Values estimated by a neural network (not simulated directly)

cubic TeH14C12Se4S2 [#221] was studied in ML-r²SCAN+rVV10, where its electron effective mass equals 1.4 m_e. monoclinic Cs3Ca(NO3)I4 [#11] was studied in ML-r²SCAN+rVV10, where its electron effective mass equals 7 m_e. triclinic C18H8F16I2N4 [#2] was studied in ML-r²SCAN+rVV10, where its electron effective mass equals 6 m_e. orthorhombic FeAsCl8 [#57] was studied in ML-r²SCAN+U+rVV10, where its electron effective mass equals 7 m_e. trigonal Tl3LuSb2O6 [#164] was studied in ML-DFT (r2SCAN), where its electron effective mass equals 0.5 m_e. Within ML-r²SCAN+rVV10, cubic Sr3LaAs3 [#198] is found to have an electron effective mass of 1.4 m_e. Within ML-r²SCAN+rVV10, monoclinic Sr2ZnSbN [#11] is found to have an electron effective mass of 0.8 m_e. Within ML-r²SCAN+U, CdNi2MoO6 [R3] is found to have an electron effective mass of 3 m_e. tetragonal RbBCoO3 [#78] was studied in ML-r²SCAN+U, where its electron effective mass equals 4 m_e. Ba3GdIrO6 [R-3c] was studied in ML-DFT (r2SCAN), where its electron effective mass equals 1.7 m_e. orthorhombic Na2AgNbS4 [#70] was studied in ML-r²SCAN+rVV10, where its electron effective mass equals 2.5 m_e. monoclinic Cr5Ni2Sn12Pd3F18 [#5] was studied in ML-r²SCAN+U, where its electron effective mass equals 1.6 m_e. Fe(VO)2(PO4)2 [P21/c] was studied in ML-r²SCAN+U, where its electron effective mass equals 10 m_e. orthorhombic TiCd6Fe3Se3O20 [#71] was studied in ML-r²SCAN+U, where its electron effective mass equals 0.4 m_e. Within ML-DFT (r2SCAN), Na2Lu2Fe2TeO10 [P21/c] is found to have an electron effective mass of 10 m_e. Within ML-r²SCAN+rVV10, monoclinic AgScSeS [#8] is found to have an electron effective mass of 0.8 m_e. Dy5Al3O12 [Ia-3d] was studied in ML-DFT (r2SCAN), where its electron effective mass equals 0.6 m_e. AcRe2O8F [Imm2] was studied in ML-DFT (r2SCAN), where its electron effective mass equals 4 m_e. triclinic FeLaO2Cl [#1] was studied in ML-r²SCAN+U+rVV10, where its electron effective mass equals 5 m_e. Within ML-r²SCAN+U, Cu2Ti4O9 [C2/m] is found to have an electron effective mass of 4 m_e. Within ML-r²SCAN+rVV10, orthorhombic Na2TaNiS4 [#70] is found to have an electron effective mass of 10 m_e. orthorhombic Ag3SbTe3 [#62] was studied in ML-DFT (r2SCAN), where its electron effective mass equals 0.4 m_e. Within ML-r²SCAN+rVV10, monoclinic K8ZrIBr7Cl4 [#12] is found to have an electron effective mass of 11 m_e. ZrO(NO2)2 [Ima2] was studied in ML-r²SCAN+rVV10, where its electron effective mass equals 4 m_e. Within ML-DFT (r2SCAN), tetragonal CuSc4Ta2O12 [#87] is found to have an electron effective mass of 6 m_e. monoclinic LaH36C28O2 [#8] was studied in ML-r²SCAN+rVV10, where its electron effective mass equals 8 m_e. Within ML-DFT (r2SCAN), trigonal ZrGeSiO6 [#149] is found to have an electron effective mass of 1.2 m_e. tetragonal Fr2KTaTe4 [#121] was studied in ML-r²SCAN+rVV10, where its electron effective mass equals 0.9 m_e. Within ML-r²SCAN+rVV10, hexagonal K3PaSe4 [#185] is found to have an electron effective mass of 13 m_e. triclinic AcGd2O4Br [#2] was studied in ML-DFT (r2SCAN), where its electron effective mass equals 0.8 m_e. Ti2FePdP2 [I-42d] was studied in ML-DFT (r2SCAN), where its electron effective mass equals 1.5 m_e. triclinic C7H7BrN2S [#2] was studied in ML-r²SCAN+rVV10, where its electron effective mass equals 5 m_e.